Neither calculated nor measured, every value below is a machine-learned model's estimate of what the named method would find. Some random noise has been added.

Estimated r2SCAN+rVV10 puts the relaxed work of separation for the Cu(111)-on-Pd2Si(10-11) (Fe2P structure) interface carrying O at a dose of 5.9e14 cm^-2 (remark: this method has passed no lab check, and failed one on pairs that react) at about 1.88 J/m².
For the neutral complex binding energy of the nearest-neighbour configuration of one Mo atom adsorbed on the sheet and the Te-on-S substitution in monolayer MoS2, estimated HSE06 yields 0.3 eV.
For the F interstitial at the junction of YAu and Si(110) (remark: an idealized interface), we find the estimated r2SCAN segregation energy (final minus initial energy as the dopant leaves the semiconductor interior for the best interface site) to be -1.96 eV.
As for Ni at an interstitial site with substitutional La on the Si site as its nearest neighbour in silicon, the defect-pair binding energy (all species neutral, positive for attraction) with estimated HSE06 comes out at 2.2 eV.
